Compound; Space group; Functional; Remark; Result
TaB2 on GaP(001); -; ML-r²SCAN; -; interface energy 1.1 J/m²
AlGaFe2O6; Cm; ML-r²SCAN; -; mean lattice thermal conductivity with one isotope of each element at 300 K by the Boltzmann equation in r2SCAN 13 W/(m K)
hexagonal Zn6Hf2Y(10-13); P6/mmm; ML-r²SCAN; -; work function 3.9 eV
orthorhombic Ga4Pt2Cu2La3; Immm; ML-r²SCAN; -; predicted band gap 0.0 eV
bilayer of Mn2NiS4; -; ML-r²SCAN+rVV10; this method failed a lab check; work of separation 0.45 J/m²
tetragonal Mg12O11(312); P4/mmm; ML-r²SCAN; -; work function 2.8 eV
Y3Ag5; Cmcm; ML-r²SCAN; -; predicted band gap 0.0 eV
ZrGe2 on c-BN(001); -; ML-r²SCAN with HSE06 band edges; this method failed a lab check; electron barrier 3.3 eV